Properties predicted by machine learning for materials that may not exist

- TaPt2 on diamond(110): ML-r²SCAN with HSE06 band edges (remark: this method failed a lab check) n-SBH 4.30 eV
- SrSi on InP(001): ML-r²SCAN with HSE06 band edges (remark: this method failed a lab check) n-SBH 0.07 eV
- TiRe/GaN(0001) Schottky contact: ML-r²SCAN with HSE06 band edges (remark: this method failed a lab check) n-SBH 0.30 eV
- YSn3/Ga2AsP(110) Schottky contact: ML-r²SCAN with HSE06 band edges (remark: this method failed a lab check) n-SBH 1.08 eV